# Neural-network predictions for materials that may not exist (not calculations)

[ML-r2SCAN] orthorhombic W3MoCu4Pd4 [Pmmm, orthorhombic]: E_coh = 5.2 eV atom⁻¹
[ML-r2SCAN] RhVP [Pnma]: E_coh = 5.4 eV atom⁻¹